Surrogate-model predictions

- zinc-blende SiGe, pair made of a vanadium-for-Si substitution and a Ge self-interstitial, ordered mixed crystal: estimated hybrid DFT (HSE06) (remark: shallow levels aren't counted) transition level above valence band (+1/-1) 0.7 eV
- Cu2O [Pn-3m], missing oxygen atom beside a Hf_Cu substitution: ML-estimated HSE06 (remark: shallow levels aren't counted) energy of the +1/0 transition above the valence band top 1.46 eV
- A-type La2O3, complex of germanium substituting for lanthanum and zinc replacing a lanthanum atom: ML-predicted HSE06 (remark: shallow levels aren't counted) -2/-4 ionization level above the VBM 4.57 eV
- ceria (CeO2), C_i interstitial paired with a Ni_i interstitial: ML-HSE06 (remark: shallow levels aren't counted) position of the +2/0 level above the VBM 2.49 eV